Formula & Symmetry & Case & Method & Remark & Result \\
\hline
BaBi2O4 & C2/m & Pb on Bi's site, in the growth that favours it most & ML-r2SCAN+rVV10 with HSE06 band edges & further charges may be stable & formation energy with Fermi level in mid gap 0.44 eV \\
RbAlP2Se7 & #5 & O-on-P substitution (O_P), in the growth limit that most favours this defect & ML-r2SCAN with HSE06 band edges & further charges may be stable & formation energy with Fermi level in mid gap 2.29 eV \\
ZnGa2Te4 & I-4 & Al on Zn's site, in the growth that favours it most & ML-r2SCAN+rVV10 with HSE06 band edges & further charges may be stable & formation energy with Fermi level in mid gap 0.22 eV \\
Ag2In2Te3S & #5 & Zn-on-S substitution (Zn_S) & an ML model of the study of a defect (r2SCAN+rVV10, against HSE06's band edges) & further charges may be stable & defect's formation energy in mid-gap, under the growth that favours it 2.09 eV \\
Zr3GeO8 & #121 & Cr-on-Zr substitution (Cr_Zr), in the growth limit that most favours this defect & ML-r2SCAN with HSE06 band edges & further charges may be stable & formation energy with Fermi level in mid gap 0.88 eV \\
Si4SnC2O14 & #146 & native O interstitial (O_i), in the growth limit that most favours this defect & ML-r2SCAN with HSE06 band edges & further charges may be stable & formation energy with Fermi level in mid gap 2.78 eV \\
TiO2 & #61 & Fe-on-Ti substitution (Fe_Ti) & an ML model of the study of a defect (r2SCAN, against HSE06's band edges) & further charges may be stable & defect's formation energy in mid-gap, under the growth that favours it 0.73 eV \\
BSeF & #194 & native Se interstitial (Se_i), in the growth limit that most favours this defect & ML-r2SCAN with HSE06 band edges & further charges may be stable & formation energy with Fermi level in mid gap 2.83 eV \\
Ba3(BO3)As & #194 & K-on-Ba substitution (K_Ba), in the growth limit that most favours this defect & ML-r2SCAN with HSE06 band edges & further charges may be stable & formation energy with Fermi level in mid gap -0.28 eV \\
ZnAs2 & P21/c & Si on As's site, in the growth that favours it most & ML-r2SCAN with HSE06 band edges & further charges may be stable & formation energy with Fermi level in mid gap 0.94 eV \\
Ca2FeTaO6 & P21/c & Ru on Ta's site, in the growth that favours it most & ML-r2SCAN with HSE06 band edges & further charges may be stable & formation energy with Fermi level in mid gap 0.58 eV \\
AgAlSe2 & I-42d & Br on Se's site, in the growth that favours it most & ML-r2SCAN with HSE06 band edges & further charges may be stable & formation energy with Fermi level in mid gap 0.88 eV \\
Sr3Al2P4 & #15 & La-on-Sr substitution (La_Sr), in the growth limit that most favours this defect & ML-r2SCAN with HSE06 band edges & further charges may be stable & formation energy with Fermi level in mid gap 0.17 eV \\
chalcopyrite MgGeSb2 & - & Li-on-Mg substitution (Li_Mg) & an ML model of the study of a defect (r2SCAN+rVV10, against HSE06's band edges) & further charges may be stable & defect's formation energy in mid-gap, under the growth that favours it 0.42 eV \\
Co3VSe4 & #160 & missing Se atom (Va_Se), in the growth limit that most favours this defect & ML-r2SCAN with HSE06 band edges & further charges may be stable & formation energy with Fermi level in mid gap 2.63 eV \\
Ba2Y2O5 & #12 & Br-on-O substitution (Br_O), in the growth limit that most favours this defect & ML-r2SCAN with HSE06 band edges & further charges may be stable & formation energy with Fermi level in mid gap 0.87 eV \\